Machine-learning estimates, not calculations

crystal, space group, system, theory, remark, result
monoclinic ZrO2, P21/c, zinc in place of one zirconium atom paired with a N_i interstitial, estimated HSE06, -, fixed-charge binding energy for Zn_Zr(0) + N_i(+3) → Zn_Zr–N_i(+3) 1.97 eV
baddeleyite-type HfO2, -, oxygen replacing a hafnium atom beside substitutional barium on the hafnium sublattice, ML-HSE06, -, binding energy with the Fermi level at the host's own trapped hole's level 0.6 eV
wurtzite GaN, -, Na_Ga substitutional defect with a single C atom replacing Ga as its nearest neighbour, ML-predicted HSE06, -, binding energy for C_Ga(+2) + Na_Ga(0) → C_Ga–Na_Ga(+2) 1.6 eV
4H-SiC, P63mc, complex of S on the C site and a Sb atom occupying a C site, surrogate HSE06, -, binding energy (attraction positive) for S_C(0) + Sb_C(+1) → S_C–Sb_C(+1) 0.05 eV
silicon, -, interstitial Fe next to interstitial Si, estimated HSE06, shallow levels aren't counted, 0/-1 thermodynamic level (from VBM) 1.1 eV
alpha-Al2O3, R-3c, nearest-neighbour configuration of the Te-on-O substitution and a single Ge atom replacing Al, ML-predicted HSE06, shallow levels aren't counted, +1/-1 thermodynamic level (from VBM) 5.51 eV
diamond, -, "Cd on interstitial sites, q = +2", ML-estimated HSE06, -, energy barrier for diffusion (excluding formation) 2.9 eV
α-quartz SiO2, -, complex of a vacancy on the Si sublattice and interstitial vanadium, surrogate HSE06 hybrid DFT, -, "association energy (V(Si)^{3-} + vanadium(i)^{+} ⇌ (V(Si)-vanadium(i))^{2-}, positive = bound) 6.54 eV"